However they are worded, all statements below give machine-learned estimates of the named method's results, not calculations or measurements. Some random noise has been added.

Using ML-estimated r2SCAN, we find that the bulk-to-interface transfer energy (dopant energy at the best interface site minus that in the semiconductor) for Pd on Si(111) with an interstitial oxygen atom at the interface (remark: an idealized interface) is -0.1 eV.
Q: What is the ML-estimated r2SCAN solute segregation energy (energy with the dopant at its preferred interface site less that with it in the semiconductor) for aluminum at a site normally held by Si where HfRh3 meets Si(110) (remark: an idealized interface)? A: about -1.8 eV.
We consider the Gd/SiGe(110) interface with a substitutional boron atom (remark: an idealized interface), for which the ML-estimated r2SCAN interface segregation energy is -0.7 eV.
System: the Os/Ge(111) heterointerface hosting a single carbon interstitial (remark: an idealized interface); functional: ML-estimated r2SCAN; bulk-to-interface segregation energy: -2.88 eV.
The ML-estimated r2SCAN data give the interface segregation energy (referenced to the dopant inside the semiconductor, negative if the best interface site attracts it) for a single sulfur atom replacing Si at the junction of K and Si(100) (remark: an idealized interface) as -2.4 eV.
We report the ML-estimated r2SCAN segregation energy for the gold interstitial at the plane of contact between AuAl2 (fluorite type) and Si(100) (remark: an idealized interface) as -2.1 eV.
Q: What is the ML-estimated r2SCAN best-site segregation energy for the magnesium-on-Si substitution at the WSi2 (MoSi2 type)/SiGe(100) interface (remark: an idealized interface)? A: -1.9 eV.
ML-estimated r2SCAN | an interstitial molybdenum atom at the boundary between Si(100) and a film of Hf3Ge2 (U3Si2 type) (remark: an idealized interface) | segregation energy per dopant atom | about -2.70 eV
At the ML-estimated r2SCAN level, the minimum segregation energy (interface minus semiconductor interior, at the most favourable site) for a substitutional phosphorus atom at the junction of TiNi2Ga and Si(111) (remark: an idealized interface) is about -0.2 eV.
ML-estimated r2SCAN predicts the energy of segregation (dopant at the optimal interface site minus dopant in the semiconductor) for a single tantalum interstitial at the boundary between Ge(100) and a film of Ni3Ge (remark: an idealized interface) to be -3.3 eV.
